Estimates for ideal, clean interfaces

SrCO3 (001) [Pnma] on ZnTiO3 (0001) [R-3]; estimated r2SCAN+rVV10; work of separation: 0.93 J/m²
P42/mnm Ti2N(110) on Fm-3m NbN(100); estimated r2SCAN+rVV10; work of separation: 3.85 J/m²
Pt3Te4 (0001) [R-3m] on La3TaO7 (110) [Cmcm]; estimated r2SCAN+rVV10 (remark: this method failed a lab check: work of separation); work of separation: 0.49 J/m²
PtSi (011) [Pnma] on Cs2Se3 (110) [Cmc21]; estimated r2SCAN+rVV10 (remark: this method failed a lab check: work of separation); work of separation: 0.83 J/m²
Sr (10-10) [P63/mmc] on V5Si3 (110) [I4/mcm]; estimated r2SCAN+rVV10; work of separation: 2.14 J/m²
TmTl (111) [Pm-3m] on Si3Ge (210) [P-4m2] [diamond structure (310)]; estimated r2SCAN+rVV10 (remark: this method failed a lab check: work of separation); work of separation: 2.64 J/m²
ZrMo2 (110) [Fd-3m] on Cu2SnS3 (010) [Cc]; estimated r2SCAN+rVV10 (remark: this method failed a lab check: work of separation); work of separation: 3.64 J/m²
CuSe2 (101) [Pnnm] on LaCuOS (001) [P4/nmm]; estimated r2SCAN+rVV10 (remark: this method failed a lab check: work of separation); work of separation: 0.99 J/m²
IrO2 (101) [P42/mnm] on SrF2 (111) [Fm-3m]; estimated r2SCAN+rVV10 (remark: this method failed a lab check: work of separation); work of separation: 1.02 J/m²
TiRu (100) [Pm-3m] on ZrO2 (100) [P42/nmc]; estimated r2SCAN+rVV10 (remark: this method failed a lab check: work of separation); work of separation: 2.27 J/m²
Si (111) [Fd-3m] on Nd2O3 (01-11) [P-3m1]; estimated r2SCAN+rVV10; work of separation: 2 J/m²
Mg (10-10) [P63/mmc] on YAlO3 (110) [Pnma]; estimated r2SCAN+rVV10 (remark: this method failed a lab check: work of separation); work of separation: 1.22 J/m²
ZrGe (001) [Pnma] on TeO2 (110) [P41212]; estimated r2SCAN+rVV10 (remark: this method failed a lab check: work of separation); work of separation: 1.9 J/m²
Al (111) [Fm-3m] on Ba2ZnBi2 (010) [Ibam]; estimated r2SCAN+rVV10 (remark: this method failed a lab check: work of separation); work of separation: 0.84 J/m²
ZrSiS (001) [P4/nmm] on Ti2AlN (0001) [P63/mmc]; estimated r2SCAN+rVV10; work of separation: 3.14 J/m²
P6/mmm ScB2(10-11) on Fd-3m Pd13Te3(111); estimated r2SCAN+rVV10; work of separation: 3.58 J/m²
Pa-3 PdSb2(111) on P63/mmc GaS(0001); estimated r2SCAN+rVV10 (remark: this method failed a lab check: work of separation); work of separation: 0.51 J/m²
Ta (110) [Im-3m] on RuGa2 (010) [Fddd]; estimated r2SCAN+rVV10 (remark: this method failed a lab check: work of separation); work of separation: 3.97 J/m²
Pm-3m TiIr3(110) on P63/mmc Nb4AlC3(0001); estimated r2SCAN+rVV10; work of separation: 5.85 J/m²
Pm-3m Cu3Au(100) on Fd-3m Si(110); estimated r2SCAN+rVV10 (remark: this method failed a lab check: work of separation); work of separation: 3.09 J/m²
NbIr (101) [P4/mmm] on Cu6Sn5 (001) [C2/c]; estimated r2SCAN+rVV10; work of separation: 2.87 J/m²
TbNiSb (110) [F-43m] on BeTe (110) [F-43m]; estimated r2SCAN+rVV10; work of separation: 0.95 J/m²
I-43m Pd16S7(110) on Pm-3m YAg(110); estimated r2SCAN+rVV10; work of separation: 3.49 J/m²
BeTe (110) [F-43m] on YPtSb (110) [F-43m]; estimated r2SCAN+rVV10; work of separation: 0.76 J/m²
BaAg2 (112) [Imma] on TbTe (100) [Fm-3m]; estimated r2SCAN+rVV10; work of separation: 0.97 J/m²
Na (100) [Im-3m] on LuPd (110) [Pm-3m]; estimated r2SCAN+rVV10; work of separation: 0.88 J/m²
Pmc21 AlGaN2(010) [wurtzite (10-10)] on I41/amd TbVO4(110); estimated r2SCAN+rVV10; work of separation: 1.21 J/m²
Cu2HgSiSe4 (010) [Pmn21] on AgCuS (100) [Cmcm]; estimated r2SCAN+rVV10; work of separation: 0.5 J/m²
P63/mcm Hf5Ge3(10-10) on Cmc21 HfGeTe4(010); estimated r2SCAN+rVV10 (remark: this method failed a lab check: work of separation); work of separation: 1.76 J/m²
Pm-3m YZn(110) on Pm-3m ZrRu(111); estimated r2SCAN+rVV10; work of separation: 3.59 J/m²
Pt2B (10-10) [P63/mmc] on NbGe2 (0001) [P6222]; estimated r2SCAN+rVV10; work of separation: 3.07 J/m²
Pm-3m MgAu(110) on Fd-3m LaRh2(110); estimated r2SCAN+rVV10; work of separation: 2.52 J/m²